ML estimates for possibly hypothetical materials (not simulated directly).

an ML model of a dielectric-dependent hybrid+SOC run on CaZrO3/PbSnO3 interface, pseudomorphic on BiScO3(001) (remark: this method failed a lab check) finished: conduction-band edge of the second layer above that of the first layer = -2.10 eV
an ML model of a dielectric-dependent hybrid+SOC run on LaInO3/Sr0.5Pb0.5TiO3 interface, pseudomorphic on BaSnO3(001) (remark: this method failed a lab check) finished: conduction-band edge of the second layer above that of the first layer = -1.43 eV